ML-r2SCAN+rVV10 with HSE06 band edges gives R-3m SrNiF6(11-20) on I-42d SiO2(001), fit 2 a valence band offset of SrNiF6 with respect to SiO2 of -1.00 eV.
ML-r2SCAN+rVV10 with HSE06 band edges gives I-42d SiO2(110) on F-43m AlSb(111)A, fit 3 a valence band offset of SiO2 with respect to AlSb of -4.46 eV.
ML-r2SCAN+rVV10 with HSE06 band edges gives I222 Ag2BaSnS4(100) on F-43m GaAs(110) a valence band offset of Ag2BaSnS4 with respect to GaAs of 0.01 eV.
ML-r2SCAN+rVV10 with HSE06 band edges predicts that Ga2AsP(100) [P-4m2] [zincblende (110)] covered by Si(100) [Fd-3m], coincidence cell 3 has a valence band offset of Si with respect to Ga2AsP of 0.11 eV.
ML-r2SCAN+rVV10 with HSE06 band edges predicts that I-42d CaGeN2(001) on P63/mmc AgAlO2(10-10) has a valence band offset of CaGeN2 with respect to AgAlO2 of 1.03 eV.
ML-r2SCAN+rVV10 with HSE06 band edges predicts that Ca2ZnN2(001) [I4/mmm] covered by CsF(100) [Fm-3m] has a valence band offset of CsF with respect to Ca2ZnN2 of -5.61 eV.
ML-r2SCAN+rVV10 with HSE06 band edges gives Be2C(111) [Fm-3m] covered by Te(10-10) [P3_121] a valence band offset of Te with respect to Be2C of 0.02 eV.
ML-r2SCAN+rVV10 with HSE06 band edges predicts that GeS(010) [Cmcm] covered by CdAs2O6(10-10) [P-31m] has a valence band offset of CdAs2O6 with respect to GeS of -4.33 eV.
ML-r2SCAN+rVV10 with HSE06 band edges gives F-43m BeTe(110) on I41/amd YVO4(100) a valence band offset of BeTe with respect to YVO4 of 3.87 eV.
ML-r2SCAN+rVV10 with HSE06 band edges predicts that P63/mmc InGaO3(0001) on P212121 BaGeO3(001) has a valence band offset of InGaO3 with respect to BaGeO3 of 0.10 eV.
ML-r2SCAN+rVV10 with HSE06 band edges predicts that Cu2SnS3(010) [Cc] covered by Sb2S3(100) [Pnma] has a valence band offset of Sb2S3 with respect to Cu2SnS3 of -0.88 eV.
ML-r2SCAN+rVV10 with HSE06 band edges predicts that AgAlS2(101) [I-42d] covered by SrTiO3(100) [Pm-3m] has a valence band offset of SrTiO3 with respect to AgAlS2 of -1.80 eV.
ML-r2SCAN+rVV10 with HSE06 band edges predicts that MoTe2(0001) [P6_3/mmc] covered by Bi2SiO5(100) [Cmc2_1] has a valence band offset of Bi2SiO5 with respect to MoTe2 of -2.37 eV.
ML-r2SCAN+rVV10 with HSE06 band edges predicts that CaSnO3(010) [Pnma] covered by Rb2Se(111) [Fm-3m] has a valence band offset of Rb2Se with respect to CaSnO3 of 1.66 eV.
ML-r2SCAN+rVV10 with HSE06 band edges predicts that La2SiO5(010) [P2_1/c] covered by CdP2(100) [Pna2_1] has a valence band offset of CdP2 with respect to La2SiO5 of 2.65 eV.
ML-r2SCAN+rVV10 with HSE06 band edges predicts that AlF3(0001) [R-3c] covered by NbBO4(110) [I4_1/amd] has a valence band offset of NbBO4 with respect to AlF3 of 2.82 eV.
ML-r2SCAN+rVV10 with HSE06 band edges predicts that F-43m ScPtSb(110) on P-62m SrP(10-10) has a valence band offset of ScPtSb with respect to SrP of 0.83 eV.
ML-r2SCAN+rVV10 with HSE06 band edges gives I-42d CuBSe2(110) on I4/mmm Bi2O2Te(103) a valence band offset of CuBSe2 with respect to Bi2O2Te of -0.10 eV.
ML-r2SCAN+rVV10 with HSE06 band edges predicts that P4/nmm LaCuOS(101) on Cmce LaOS(110) has a valence band offset of LaCuOS with respect to LaOS of -0.11 eV.
ML-r2SCAN+rVV10 with HSE06 band edges predicts that Ta2O5(110) [C2/c] covered by SiC(110) [F-43m] has a valence band offset of SiC with respect to Ta2O5 of 2.07 eV.
ML-r2SCAN+rVV10 with HSE06 band edges gives Fm-3m K2Te(110) on P-4m2 InGaSb2(100) [zincblende (110)] a valence band offset of K2Te with respect to InGaSb2 of -1.83 eV.
ML-r2SCAN+rVV10 with HSE06 band edges gives MgTa2O6(100) [P4_2/mnm] covered by SrCaGe(100) [Pnma] a valence band offset of SrCaGe with respect to MgTa2O6 of 4.28 eV.
ML-r2SCAN+rVV10 with HSE06 band edges gives BaTiO3(100) [Amm2] covered by PbTiO3(210) [P4mm] a valence band offset of PbTiO3 with respect to BaTiO3 of 1.27 eV.
ML-r2SCAN+rVV10 with HSE06 band edges predicts that LiF(100) [Fm-3m] covered by AgScO2(11-20) [R-3m] has a valence band offset of AgScO2 with respect to LiF of 4.41 eV.
ML-r2SCAN+rVV10 with HSE06 band edges gives Cu2SiS3(010) [Cc] covered by FeS2(100) [Pa-3] a valence band offset of FeS2 with respect to Cu2SiS3 of -0.89 eV.
ML-r2SCAN+rVV10 with HSE06 band edges gives Sr2In2O5(100) [Ima2] covered by KBr(110) [Fm-3m] a valence band offset of KBr with respect to Sr2In2O5 of -2.12 eV.
ML-r2SCAN+rVV10 with HSE06 band edges gives P-3m1 SrMg2Bi2(10-11) on P3121 Te(10-10) a valence band offset of SrMg2Bi2 with respect to Te of 0.60 eV.
ML-r2SCAN+rVV10 with HSE06 band edges predicts that Fm-3m LiF(100) on P42/mnm SnO2(110), fit 3 has a valence band offset of LiF with respect to SnO2 of -2.08 eV.
ML-r2SCAN+rVV10 with HSE06 band edges gives R-3c Ga2O3(10-11) on Ama2 Sr2SnS4(010) a valence band offset of Ga2O3 with respect to Sr2SnS4 of -1.99 eV.
ML-r2SCAN+rVV10 with HSE06 band edges gives K2O(111) [Fm-3m] covered by ZnF2(100) [P4_2/mnm] a valence band offset of ZnF2 with respect to K2O of -5.15 eV.
ML-r2SCAN+rVV10 with HSE06 band edges gives P-4m2 InGaSb2(001) [zincblende (100)] on Ia-3 Lu2O3(110) a valence band offset of InGaSb2 with respect to Lu2O3 of 3.40 eV.
ML-r2SCAN+rVV10 with HSE06 band edges gives Cu2CdGeS4(010) [Pmn2_1] covered by Pr2O3(0001) [P-3m1] (remark: 4f levels left out) a valence band offset of Pr2O3 with respect to Cu2CdGeS4 of -1.39 eV.